trigonal Na2YGdS4 [P-3m1] by ML-r²SCAN+rVV10 -> effective mass (holes) 1.31 m₀
tetragonal Sr8ZnMn3Ge8O4S24 [I-4] by ML-r²SCAN, without spin-orbit coupling, averaged at 300 K, over all directions -> average hole effective mass 18.5 m₀
triclinic C3H10BrN3S [P-1] by ML-r²SCAN+rVV10 -> effective mass (holes) 7.8 m₀
monoclinic C8H6CaO5 [P21] by ML-r²SCAN -> effective mass (holes) 8.6 m₀
orthorhombic NaDyTi2O6 [Pmn21] by ML-r²SCAN -> effective mass (holes) 3.3 m₀
orthorhombic K3Ag3I2Cl2F2 [Cmcm] by ML-r²SCAN+rVV10 -> effective mass (holes) 1.31 m₀
monoclinic K2NaNpO4 [P2/m] by ML-r²SCAN -> effective mass (holes) 15.7 m₀
tetragonal Ac6ThTe4Se6S [I-42d] by ML-r²SCAN -> effective mass (holes) 0.82 m₀